According to ML-DFT (r2SCAN), the Mn-Al-Co-Ir compound Mn₇Al₅Co₁₅Ir₃₉ (Cmmm) (remark: without LO-TO splitting) has a top zone-centre optical mode of 314 cm-1. At the ML-HSE06 on a learned potential's paths level, In vacancy migration in InSbS₃ (Pnma) (ion charge: 3, path: the easiest) shows a migration barrier of 1.18 eV. At the ML-r²SCANh level, BaBiO₂(NO₃) (Cm) shows an ε∞ of 3.23. At the ML-r²SCAN+rVV10 level, the sodium bismuth chloride NaBi₂Cl₇ (P1̄) shows a ΔHf of -1.38 eV atom⁻¹.